# Neural-network predictions for known or invented materials

With ML-HSE06 + spin-orbit coupling, we obtain for InGaAs (In content 68.75%)/In0.625Ga0.375As0.5625Sb0.4375, strained to InP (001) (remark: this method failed a lab check) a CBM of In0.625Ga0.375As0.5625Sb0.4375 relative to In0.6875Ga0.3125As of 0.29 eV.

Calculations on In0.1875Al0.625Ga0.1875As/AlAsP (P content 12.5%), strained to GaAs (001) with ML-HSE06 + spin-orbit coupling (remark: this method failed a lab check) yield a CBM of AlAs0.875P0.125 relative to In0.1875Al0.625Ga0.1875As of -0.22 eV.